Estimated by a model fitted to DFT

compound; theory; separation work [J/m^2]
Cu₂ZnGeS₄(001)/LiBr(100) junction; ML-r2SCAN+rVV10; 0.46